Surrogate-model predictions

Zr5Ge3(10-10) on top of iron palladium (001) / ML-predicted r2SCAN+rVV10 / work of separation: 4.02 J/m²
AuSn4(110) on top of scandium(III) selenide (001) / ML-predicted r2SCAN+rVV10 (remark: this method failed a lab check: work of separation) / work of separation: 0.57 J/m²